Machine-learning estimates for known or invented materials (not first-principles results)

formula & space group & case & theory & E_surf [J m⁻²] \\
\hline
(010)-oriented monoclinic Ru2Pd3Sb5 surface & P21/c, monoclinic & - & ML-r2SCAN+rVV10 & 1.24 \\
(30-1)-oriented monoclinic Rb12ZrGe3O4 surface & C2, monoclinic & - & ML-r2SCAN+rVV10 & 0.18 \\
(110)-oriented orthorhombic CuAl3O5 surface & Pmn21, orthorhombic & - & ML-r²SCAN & 1.48 \\
GeSi5 & Pbam & (101) surface & ML-r²SCAN & 1.42 \\
Nb2Ni3S8 & Pbam & (010) surface & ML-r²SCAN & 0.22 \\
LiMg2AuGe2 & I-42d & (111) surface & ML-r²SCAN & 0.76 \\
(0001)-oriented rhombohedral PdAuAl4Mg2 surface & R-3m, rhombohedral & - & ML-r²SCAN & 1.05 \\
Mo3Fe & C2/m & (20-1) surface & ML-r²SCAN & 2.97 \\